These calculated values have been blurred a little, so none is exact

1. c-BN, Si–vacancy complex (Si_B–V_N): approximate DFT-HSE06 charge-state transition level (0/-1) referenced to the VBM 4.24 eV
2. gallium nitride GaN, F–vacancy complex (F_N–V_Ga): approximate DFT-HSE06 charge-state transition level (+2/+1) referenced to the VBM 0.46 eV
3. hafnium oxide HfO2 (Pca21, #29), F–Ti complex (F_O–Ti_Hf): approximate DFT-HSE06 charge-state transition level (+2/+1) referenced to the VBM 0.59 eV
4. Si, Zn–Cu complex (Zn_Si–Cu_i): approximate DFT-HSE06 charge-state transition level (0/-1) referenced to the VBM 0.21 eV
5. hexagonal La2O3, F–O complex (F_O–O_i): approximate DFT-HSE06 (remark: the host may rearrange around F_O–O_i(+1); F_O–O_i(-1) has rearranged away from the named sites) charge-state transition level (+1/-1) referenced to the VBM 1.99 eV
6. 4H-SiC (P63mc, #186), Cl–P complex (Cl_C–P_Si): approximate DFT-HSE06 charge-state transition level (+2/+1) referenced to the VBM 2.42 eV
7. monoclinic ZrO2 (P21/c), Ga on Zr's site next to Ge on Zr's site: approximate DFT-HSE06 charge-state transition level (-1/-3) referenced to the VBM 4.04 eV
8. cubic Y2O3 (Ia-3, #206), Al–Si complex (Al_Y–Si_Y): approximate DFT-HSE06 (remark: some electrons of Al_Y–Si_Y(-2) may be the host's own) charge-state transition level (-1/-2) referenced to the VBM 5.4 eV
9. β-Si3N4, C–Hf complex (C_Si–Hf_Si): approximate DFT-HSE06 (remark: some electrons of C_Si–Hf_Si(-4) may be the host's own; C_Si–Hf_Si(-4) may not be converged) charge-state transition level (-3/-4) referenced to the VBM 5.79 eV
10. alpha-Al2O3 (R-3c, #167), Ti–Zn complex (Ti_Al–Zn_Al): approximate DFT-HSE06 charge-state transition level (-1/-2) referenced to the VBM 6.8 eV
11. gallium arsenide GaAs, Zn–vacancy complex (Zn_Ga–V_Ga): approximate DFT-HSE06 (remark: Zn_Ga–v_Ga can rearrange into a lower defect) charge-state transition level (-3/-4) referenced to the VBM 0.98 eV
12. hafnium zirconium oxide HfZrO4 (Pc, #7), La–vacancy complex (La_Hf–V_O), chemically ordered alloy: approximate DFT-HSE06 charge-state transition level (-2/-3) referenced to the VBM 5.37 eV
13. monoclinic Ga2O3, N–S complex (N_O–S_O): approximate DFT-HSE06 charge-state transition level (+3/+1) referenced to the VBM 2.05 eV
14. wurtzite AlN (P63mc), Li on Al's site next to Sc on Al's site: approximate DFT-HSE06 charge-state transition level (-1/-2) referenced to the VBM 1.65 eV
15. zinc oxide ZnO, Mg–Sn complex (Mg_Zn–Sn_Zn): approximate DFT-HSE06 charge-state transition level (+2/+1) referenced to the VBM 2.09 eV